Machine-learning estimates for possibly hypothetical materials:

Formula & Space group & Case & Method & Ionisation energy [eV] \\
\hline
monoclinic Sr2Ir2O2S3 (31-1) surface & C2/m & from the bulk band edges & ML-r²SCAN & 4.0 \\
tetragonal PbLaO2Cl (100) surface & I4mm & from the bulk band edges & ML-HSE06 & 5.9 \\
bowieite (Rh2S3) & - & (001) surface plane, from the bulk band edges & ML-HSE06 & 6.3 \\
monoclinic Cs3RhCl6 (001) surface & C2/m & from the bulk band edges & ML-r2SCAN+rVV10 & 5.3 \\
orthorhombic Sr5TaN5 (010) surface & Pbcm & from the bulk band edges & ML-HSE06 & 2.4 \\
monoclinic Ca2CoSeO6 (10-1) surface & P21/c & from the bulk band edges & ML-HSE06 & 6.8 \\
rhombohedral Al3RuO6 (10-17) surface & R3 & from the bulk band edges & ML-HSE06 & 6.3 \\
triclinic La(NH2CrO3)3·H2O (001) surface & P-1 & from the bulk band edges & ML-r2SCAN+rVV10 & 6.5 \\